Learned estimates of DFT results for known or invented materials.

| Compound | Symmetry | Theory | Size of the spin polarisation at Fermi level [%] |
|---|---|---|---|
| Zr4TiCo2O3 | #10 | ML-DFT-r2SCAN | 0.4 |